Estimated by a model fitted to DFT

Q: What does ML-r2SCAN+rVV10 give for WN(0001) deposited on Sc3InN(110)?
A: The work of separation is 4.52 J m-2.

Q: What does ML-r2SCAN+rVV10 give for Ce(001) on K-ended KMgF3(001) (cubic perovskite structure) (remark: this method failed a lab check: a work of adhesion's change between two substrates)?
A: The work of separation is 0.47 J m-2.